ML estimates for materials that may not exist:

1. (010)-oriented La2O5Zr surface [C2/c]: ML-r2SCAN meta-GGA E_vac − E_VBM 5.17 eV
2. (0001)-oriented BrCs3Mo2O7 surface [P6_3/mmc]: ML-r2SCAN meta-GGA E_vac − E_VBM 5.87 eV
3. (110)-oriented KN3Si2 surface [Cmc2_1]: ML-r²SCAN+D4 E_vac − E_VBM 3.39 eV
4. (33-1)-oriented ordered Cd0.2Zn0.8O surface [Cc]: ML-r2SCAN meta-GGA E_vac − E_VBM 5.83 eV
5. (010)-oriented Ag3Mn2O6Ta surface [C2/m]: ML-r2SCAN meta-GGA E_vac − E_VBM 4.25 eV
6. (01-15)-oriented F6Mg3O2Zn surface [R-3]: ML-r²SCAN+rVV10 E_vac − E_VBM 6.58 eV
7. (100)-oriented La2O5S surface [P2_1/c]: ML-r2SCAN meta-GGA E_vac − E_VBM 5.89 eV
8. (110)-oriented CeO8V2Zn surface [C2/m]: ML-r2SCAN meta-GGA E_vac − E_VBM 8.21 eV
9. AgZnSbSe4 [I-4], (001) surface: ML-r²SCAN+rVV10 E_vac − E_VBM 5.59 eV
10. PdH2S4O14 [P21/c], (10-2) surface: ML-r²SCAN+rVV10 E_vac − E_VBM 7.66 eV
11. (10-1)-oriented Mg2N3V surface [C2/m]: ML-r²SCAN+rVV10 E_vac − E_VBM 4.34 eV
12. (111)-oriented AsHLa6O24Th6 surface [Fd-3m]: ML-r²SCAN+rVV10 E_vac − E_VBM 5.46 eV
13. (10-11)-oriented Ca2LaPaS6 surface [R3]: ML-r²SCAN+rVV10 E_vac − E_VBM 5.38 eV
14. (102)-oriented CuInP4Sn2 surface [I-42m]: ML-r2SCAN meta-GGA E_vac − E_VBM 5.08 eV
15. (21-34)-oriented Gd6MoO12 surface [R-3]: ML-r2SCAN meta-GGA E_vac − E_VBM 4.99 eV
16. (112)-oriented AlLaO4Sr surface [I4mm]: ML-r2SCAN meta-GGA E_vac − E_VBM 4.92 eV
17. (31-2)-oriented Cs2KNa2O6Re surface [C2/m]: ML-r2SCAN meta-GGA E_vac − E_VBM 3.38 eV
18. (510)-oriented Al2S2Se2Zn surface [C2]: ML-r2SCAN meta-GGA E_vac − E_VBM 6.27 eV
19. K2Hf(PO4)2 [P-3], (0001) surface: ML-r2SCAN meta-GGA E_vac − E_VBM 5.82 eV
20. (100)-oriented BiNaO3Rb2 surface [P2_1/m]: ML-r2SCAN meta-GGA E_vac − E_VBM 3.72 eV
21. RbLaCdS3 [Cmcm], (010) surface: ML-r²SCAN+rVV10 E_vac − E_VBM 4.04 eV
22. (101)-oriented Cd2S4Si surface [I-42m]: ML-r2SCAN meta-GGA E_vac − E_VBM 6.65 eV
23. (001)-oriented ClKO6Sr3Te surface [P2_1/m]: ML-r2SCAN meta-GGA E_vac − E_VBM 4.82 eV
24. (103)-oriented CdNa6Te3 surface [I4/mmm]: ML-r²SCAN+rVV10 E_vac − E_VBM 3.23 eV